At the ML model of the study of adsorption in HSE06+D4 (starting from r2SCAN+rVV10's structures) level, Cd3ZnTe4 (100) (P-43m) shows a ΔE_S* (HSE06+D4) of 0.62 eV.
At the ML-BEEF-vdW, on RPBE's structures level, the (110) surface of ZnPo (F-43m) shows an adsorption energy ΔE_H calculated with the BEEF-vdW functional of 1.15 eV.
At the ML model of the study of adsorption in HSE06+D4 (starting from r2SCAN+rVV10's structures) level, AlSr4P4 (010) (R-3) shows a ΔE_O* (HSE06+D4) of -0.40 eV.
According to an ML model of the study of adsorption in HSE06 (starting from r2SCAN's structures), the (001) surface of Hf5Ir2 (Cmcm) has a COOH adsorption energy (HSE06) of -3.13 eV.
At the ML model of the study of adsorption in HSE06 (starting from r2SCAN's structures) level, the (103) surface of Al3Nb2N6 (I4/mmm) shows a ΔE_Cl* (HSE06) of -2.06 eV.
At the ML model of the study of adsorption in HSE06+D4 (starting from r2SCAN's structures) level, the (10-2) face of HfTe5 (hafnium pentatelluride) (P21/m) shows an energy of adsorption of CH3 from the D4-corrected HSE06 hybrid functional of 1.16 eV.
According to ML-RPBE, the (110) surface of ZnTiO3 (Cmc21) has an Ead of H using RPBE of 0.41 eV.
At the ML-RPBE level, the (101) surface of Ca5Hg3 (I4/mcm) shows an Ead of O using RPBE of -2.49 eV.
At the ML-DFT (r2SCAN) level, ZnCo2Sc6 (001) (Immm) shows a r²SCAN ΔE_ads(O) of -3.78 eV.
At the ML model of the study of adsorption in HSE06 (starting from r2SCAN's structures) level, BeZn3As4 (100) (P-43m) shows a ΔE_S* (HSE06) of -0.33 eV.
According to ML-DFT (r2SCAN), Pt3PdGa5Ti5 (0001) (R-3) has a ΔE_ads(CO) at the r²SCAN level of -1.79 eV.
According to ML-DFT (r2SCAN), YHgNi2Se4 (001) (I-42m) has a ΔE_ads(OOH) at the r²SCAN level of 3.92 eV.